Learned estimates of DFT results for possibly hypothetical materials:

| Compound | Symmetry | Functional | Stiffness coefficient c$_{33}$ [GPa] |
|---|---|---|---|
| Ti$_{3}$W(AsO$_{4}$)$_{6}$ | R3 | ML-r²SCAN | 79 |
| Ta4PdSiC2 | P-6m2 | ML-r²SCAN | 359 |
| Rb$_{2}$Li$_{3}$GaS$_{4}$ | P2$_{1}$/c | ML-r²SCAN | 53 |
| U$_{2}$Zn$_{3}$Al | P6$_{3}$/mmc | ML-r²SCAN | 160 |
| Ca$_{2}$Ru$_{3}$B$_{5}$ | C2 | ML-r²SCAN | 276 |
| Y$_{5}$Au$_{4}$Al | P6$_{3}$/mcm | ML-r²SCAN | 120 |
| HgCo$_{2}$Al$_{8}$ | C2/m | ML-r²SCAN | 181 |
| Nb$_{2}$Si$_{3}$As | P4/nmm | ML-r²SCAN | 321 |
| Ca2Bi2O7 | C2/c | ML-r²SCAN | 168 |
| BaRhZnNi$_{2}$ | P4/mmm | ML-r²SCAN | 168 |
| CaLaAu$_{4}$ | Imm2 | ML-r²SCAN | 107 |
| Ca$_{2}$GaS$_{6}$ | C2/m | ML-r²SCAN+rVV10 | 61 |
| Sr$_{3}$In$_{2}$Fe$_{2}$ | Immm | ML-r²SCAN | 58 |
| CoPo | P6$_{3}$/mmc | ML-r²SCAN | 122 |
| TeBaAl4 | C2/m | ML-r²SCAN | 87 |
| CaPSe$_{2}$S | C2/m | ML-r²SCAN+rVV10 | 35 |